Machine-learning estimates, not calculations

formula  theory  remark  ideal work of separation (W_sep) [J/m²]
Pm-3m ScPd3(100) on R-3m Ba3P2O8(0001)  estimated r2SCAN+rVV10  this method failed a lab check: work of separation  0.58
Ta2Se(001)/WO3(001) stack  estimated r2SCAN+rVV10  this method failed a lab check: work of separation  0.38